Machine-learning estimates, not calculations

Nb(110)/NbB(010) (CrB type) by surrogate r2SCAN+rVV10 (remark: this method has passed no lab check, and failed one on pairs that react) => ideal work of separation 4.44 J m⁻²
Fm-3m Ni(111)/P-31m Ta2N(0001) by surrogate r2SCAN+rVV10 => ideal work of separation 5.55 J m⁻²